Estimates from a network trained on simulations for possibly hypothetical materials (not calculations)

At the ML model of a dielectric-dependent hybrid + SOC level, a NaNbO3/KTaxNb1−xO3 (x = 0.75) heterostructure on SrTiO3(001) (remark: this method failed a lab check) shows a valence-band edge of NaNbO3 above that of KTa0.75Nb0.25O3 of 0.04 eV.

At the ML-r2SCAN level, Hf3Zr2Pt3 (#193) shows a heat of formation of -0.95 eV/atom.